## Tl5Fe3Cu2C5O20 [P-1]
ML-r2SCAN+U results
shear modulus: 22.3 GPa

## CrSCl [Pmmn]
ML-r2SCAN results
shear modulus: 21.5 GPa

## Ca4YScN4 [P3m1]
ML-r2SCAN results
shear modulus: 21.7 GPa

## Zr2Ru3Sn [P4/mmm]
ML-r2SCAN results
shear modulus: 92 GPa

## RbTi7Co7Si9 [Pmc21]
ML-r2SCAN results
shear modulus: 63 GPa

## Zn4OS3 [P-43m]
ML-r2SCAN results
shear modulus: 35.5 GPa

## Ba3La2Pr4Ni3S15 [P4/mbm]
ML-r2SCAN results
shear modulus: 33.2 GPa

## CsCuFeF6 [P1]
ML-r2SCAN+U results
shear modulus: 20.0 GPa